Task: estimate the ML-DFT (r2SCAN) result for Ni87K7P6 glass (at.%) (remark: a learned potential made the glass).
Answer: formation energy 0.1 eV/atom

Task: estimate the ML-r²SCAN+rVV10 result for amorphous Si22Te18Se60 (remark: a learned potential made the glass).
Answer: formation energy -0.2 eV/atom